Neither calculated nor measured, every value below is a machine-learned model's estimate of what the named method would find. Some random noise has been added.

Note that the surrogate HSE06 pair stabilization energy (energy saved by combining two neutral defects into a neutral complex) for a single Ta atom replacing Si with the Au_i defect as its nearest neighbour in SiGe, ordered as zinc blende (the real alloy is random) is about 3.19 eV.
Checked the surrogate HSE06 trap binding energy (last interstitial only, all species neutral, positive if trapped) for an extra Cu atom between lattice sites held at the Bi3V complex in Ge (Fd-3m) and got 1.9 eV.
Surrogate HSE06 binding energy for polar orthorhombic HfO2 with a single P atom replacing O sitting right next to an interstitial W atom (remark: all defects neutral): 4.36 eV.
Surrogate r2SCAN relaxed work of separation for tetragonal zirconia-type HfO2(101) covered first with an amount of F equivalent to 1.17 ML and then with In(101) (remark: not checked against measurements): about 1.09 J/m².
The best-site segregation energy that surrogate r2SCAN assigns to an extra vanadium atom between lattice sites placed at the Pd2Ge-on-SiGe(001) interface (remark: an idealized interface) is -1.6 eV.
The surrogate HSE06 number for the neutral-interstitial binding energy of silicon containing an extra W atom between lattice sites attached to a cluster of two Mg substituted next to a vacancy is 3.1 eV.
Surrogate r2SCAN puts the interfacial dopant segregation energy for an extra Ag atom between lattice sites at an interface site in the IrGe/Si(111) stack (remark: an idealized interface) at -2.5 eV.
The surrogate HSE06 value of the association energy (energy released on pairing, with all species neutral) for the Ca-on-Ge substitution next to a single Co atom replacing Ge in SiGe, ordered as zinc blende (the real alloy is random) is 1.0 eV.
For an extra Zr atom between lattice sites added to a vacancy decorated with three S on adjacent substitutional sites in germanium, we find the surrogate HSE06 trapping energy (energy released when the neutral cluster binds one more neutral interstitial) to be 2.7 eV.
System: an interstitial Hf atom as a nearest neighbour of Sc at an interstitial site in silicon; functional: surrogate HSE06; defect binding energy (pair and separate parts all uncharged, positive means bound): 1.60 eV.
This section concerns the LaGe/Ge(001) interface with one Te atom in place of a host Ge atom (remark: an idealized interface), whose segregation energy (dopant energy at the best interface site minus that inside the semiconductor) in surrogate r2SCAN is -3.2 eV.
With exchange and correlation described by surrogate HSE06, the pair binding energy (neutral charge states, negative if unbound) for Al2O3 (C2/m) with Y on the Al sublattice sitting right next to one Cd atom in place of a host Al atom is about 0.9 eV.
Here the pair dissociation energy (energy needed to split the neutral pair into isolated neutral defects) for a single Ag interstitial taken up by a vacant Ga site in Ga2O3 is given by surrogate HSE06 as 7.1 eV.
In surrogate r2SCAN+rVV10, the work of separation (relaxed, with the impurity staying on whichever surface gives the lower energy) associated with Ta(110) on TiB(101) (FeB structure) with C at 1/4 monolayer coverage where the two meet (remark: this method has passed no lab check, and failed one on pairs that react) is 5.05 J/m².
The surrogate HSE06 data give the binding energy (separated minus paired, all defects neutral) for interstitial Fe directly beside the Zn_i defect in SiGe, ordered as zinc blende (the real alloy is random) as about 0.8 eV.
